Estimates, from a fitted model

The ML-estimated Debye temperature of Y₂Cu₂Ga is of order 230 K.
The ML-estimated work function of CrPSe4 is of order 4.97 eV.
The ML-estimated bulk modulus B of Lu₂C is of order 79 GPa.
The ML-estimated Debye temperature of Lu3.8Ni0.2PtMg is of order 210 K.
The ML-estimated bulk modulus B of Mg₂.₉₁Cd₀.₀₉Bi₂ is of order 39.8 GPa.
The ML-estimated high-frequency dielectric constant of Nb₂Pb₃F₁₆ is of order 3.0.
The ML-estimated bandgap of Ag₀.₉₉Na₀.₀₁InO₂ is of order 2.30 electronvolts.
The ML-estimated bulk modulus B of La6Sc2I6O27 is of order 73 GPa.